Estimated by a model fitted to DFT

Calculations on N on O's site next to interstitial Fe in monoclinic HfO2 with ML-predicted HSE06 yield a binding energy of the complex formed via N_O(+3) + Fe_i(+3) → N_O–Fe_i(+6) of -1.18 eV.